{"compound": "Hf2Nb3Cu6Sb3O22", "space_group": "R-3c", "method": "ML-r²SCAN+U", "predicted electronic band gap [eV]": 1.44}
{"compound": "monoclinic ZnBe2Te3", "space_group": "Cc", "system": "lithium replacing beryllium (Li_Be)", "method": "ML-HSE06", "remark": "further charges may be stable", "(0/−1) defect level above the top of the valence band [eV]": 0.01}
{"compound": "Sr(111) on Na2O(111) (antifluorite structure)", "method": "ML-r²SCAN+rVV10 with HSE06 band edges", "electron injection barrier [eV]": 0.97}
{"compound": "Si–Ta–O glass (17.7 at.% Si, 13.4 at.% Ta and 68.9 at.% O)", "method": "ML-r2SCAN", "remark": "a learned potential made the glass", "predicted band gap (tail states included) [eV]": 4.04}
{"compound": "rhombohedral BiBe2SbO6", "space_group": "R3", "method": "ML-r2SCAN", "shear modulus of elasticity [GPa]": 78}
{"compound": "hexagonal TaSi2(10-10) contact to cubic LaP(100)", "method": "ML-r²SCAN+rVV10 with HSE06 band edges", "remark": "this method failed a lab check", "electron injection barrier [eV]": -0.43}
{"compound": "TiSiSe glass (atomic ratio Ti:Si:Se = 62:6:32)", "method": "ML-r²SCAN with HSE06's shift", "remark": "a learned potential made the glass; this method failed a lab check", "predicted Tauc gap [eV]": 2.80}
{"compound": "monoclinic LiNb3O8", "space_group": "C2/c", "system": "cobalt replacing niobium (Co_Nb)", "method": "ML-HSE06", "remark": "further charges may be stable", "(+1/0) defect level above the top of the valence band [eV]": 0.80}